Estimated by a model fitted to DFT

Q: What does ML-predicted r²SCAN+rVV10 give for a film of Zn (0001) on ZrO2 (001) (tetragonal zirconia type) (remark: this method failed a lab check: a work of adhesion's change between two substrates)?
A: The ideal work of separation is 0.48 J m⁻².